| Formula | Space group | Method | F$_{vib}$(600 K) [meV/atom] |
|---|---|---|---|
| orthorhombic HgIn$_{2}$O$_{4}$ (mercury indium oxide) | Pnma | ML-r2SCAN | -87 |
| UAsO5 | Pbcm | ML-r2SCAN+U | -50 |